Machine-learning estimates, not calculations

Compound  Theory  Remark  Work of separation (WoS) [J m⁻²]
orthorhombic GdAlO3(001) on a cubic Y2O3(110) substrate  ML-predicted r²SCAN+rVV10  -  2.04
cubic MnSe(100) on a monoclinic PaOBr3(10-1) substrate  ML-predicted r²SCAN+rVV10  -  0.37
P-3m1 Sc2C(0001) on Pmmn Ag3Sn(001)  ML-predicted r²SCAN+rVV10  -  2.61
tetragonal FePd(101) on a cubic PtSn2(111) substrate  ML-predicted r²SCAN+rVV10  -  2.15
Pm-3m TiRu(100) on R-3m RbTbSe2(0001)  ML-predicted r²SCAN+rVV10  this method failed a lab check: work of separation  0.6
B2 NdCd(110) on a tetragonal WSi2(110) substrate  ML-predicted r²SCAN+rVV10  -  2.78
I41/amd Sn(101) on Cmcm SrSn(001)  ML-predicted r²SCAN+rVV10  -  1.15
hexagonal TiB2(0001) on a cubic NaF(100) substrate  ML-predicted r²SCAN+rVV10  this method failed a lab check: work of separation  0.52
FeB-type TiB(001) on a cubic NaBr(100) substrate  ML-predicted r²SCAN+rVV10  this method failed a lab check: work of separation  0.82
hexagonal CrSi2(10-10) on an orthorhombic YF3(010) substrate  ML-predicted r²SCAN+rVV10  -  0.87
orthorhombic CaZrO3(010) on an orthorhombic perovskite BaTiO3(010) substrate  ML-predicted r²SCAN+rVV10  -  1.38
orthorhombic AuSn4(001) on a CsCl-type VTc(100) substrate  ML-predicted r²SCAN+rVV10  -  3.3
cubic YSe(100) on a rhombohedral NiCl2(0001) substrate  ML-predicted r²SCAN+rVV10  this method failed a lab check: work of separation  0.39
rhombohedral HgIn(01-12) on a tetragonal Pt2Si(101) substrate  ML-predicted r²SCAN+rVV10  -  1.95
β-Co(110) on a rhombohedral Ba3Nb2O8(0001) substrate  ML-predicted r²SCAN+rVV10  this method failed a lab check: work of separation  0.35
trigonal BaZnO2(10-10) on a tetragonal YPO4(110) substrate  ML-predicted r²SCAN+rVV10  -  1.09
orthorhombic VB(111) on a hexagonal Ho(10-10) substrate  ML-predicted r²SCAN+rVV10  -  3.43
face-centered cubic Au(100) on an orthorhombic HfSi(210) substrate  ML-predicted r²SCAN+rVV10  -  2.74
tetragonal SnO2(100) on a wolframite-type ZnWO4(010) substrate  ML-predicted r²SCAN+rVV10  -  0.66
Cu3Au-type VIr3(100) on a tetragonal Sr4As2O(001) substrate  ML-predicted r²SCAN+rVV10  this method failed a lab check: work of separation  1.85
TiO2(100) [P42/mnm] on a matlockite-type NdOCl(001) substrate  ML-predicted r²SCAN+rVV10  -  0.38
cubic HfC(100) on a body-centered cubic Li(100) substrate  ML-predicted r²SCAN+rVV10  -  1.53
C2 Ni5Ge3(100) on Im-3m Ta(100)  ML-predicted r²SCAN+rVV10  -  5.07
Fm-3m ErSb(100) on Pm-3n Nb3Au(100)  ML-predicted r²SCAN+rVV10  -  2.24
P63/mmc CrSb(10-10) on P21/m Nb2Se3(10-1)  ML-predicted r²SCAN+rVV10  -  0.44
Pnma TiB(001) on P6/mmm MgB2(10-10)  ML-predicted r²SCAN+rVV10  -  5.92
tetragonal BaTiO3(210) on a rhombohedral RbNdS2(10-14) substrate  ML-predicted r²SCAN+rVV10  -  1.36
cubic SrHg(100) on a hexagonal LaGa2(10-11) substrate  ML-predicted r²SCAN+rVV10  -  1.66
monoclinic TaSb2(20-1) on a cubic Ar(111) substrate  ML-predicted r²SCAN+rVV10  this method failed a lab check: work of separation  0.14
I4/mmm In(110) on P-6m2 WN(0001)  ML-predicted r²SCAN+rVV10  -  3.09
I4/mcm V5Si3(110) on Fm-3m Na2Se(111)  ML-predicted r²SCAN+rVV10  this method failed a lab check: work of separation  0.82
P63/mmc Zn(10-10) on Fm-3m NiSi2(111)  ML-predicted r²SCAN+rVV10  -  1.67